Estimated by a model fitted to DFT

compound	theory	remark	work of separation [J/m²]
cubic Au(110)/trigonal GeO2(10-11) interface	ML-estimated r²SCAN+rVV10	this method failed a lab check: work of separation	1.33